At the ML-hybrid DFT (HSE06) level, a bismuth vacancy in BiAsS₃ (P3̄m1, #164) (remark: further charges may be stable) shows a transition level above valence band (+1/0) of 0.62 eV. According to ML-r²SCAN with HSE06 band edges, a fluorine-for-selenium substitution in fischesserite Ag₃AuSe₂ (remark: further charges may be stable) has a transition level above valence band (+1/0) of 0.87 eV.